| formula | space group | case | method | migration barrier [eV] |
|---|---|---|---|---|
| MoLa | I41/amd | lanthanum vacancy (Vac_La) diffusion, path: the easiest | ML-r2SCAN on a learned potential's paths | 0.5 |
| titanium(II) selenide | P-6m2 | selenium vacancy (Vac_Se) diffusion, path: the easiest | ML-r2SCAN on a learned potential's paths | 2.9 |